# Approximate values from a learned model for known or invented materials

At the ML-r2SCAN meta-GGA level, NaLa$_2$SbO$_6$ [I4$_1$/amd] shows an electron effective mass of 0.57 electron masses.

According to ML-r²SCAN with HSE06 band edges, a vacancy on the Te sublattice in CsCrTe$_2$ [R3m] (in the growth that favours it most) (remark: further charges may be stable) has a formation energy with Fermi level in mid gap of 1.42 eV.

At the ML-r2SCAN meta-GGA level, zirconium silicon yttrium oxide glass (Zr$_{0.5}$Si$_{0.31}$Y$_{0.19}$O$_{1.905}$) (remark: a learned potential made the glass) shows a static dielectric constant of 15.2.

At the ML model of a dielectric-dependent hybrid+SOC level, the junction between β-Ga$_{1.25}$Al$_{0.75}$O$_3$ and β-Al$_{0.75}$In$_{0.5}$Ga$_{0.75}$O$_3$, coherently strained to (001)-oriented β-Al$_{0.75}$Ga$_{1.25}$O$_3$ (remark: this method failed a lab check) shows an electron barrier from the first layer into the second of -0.69 eV.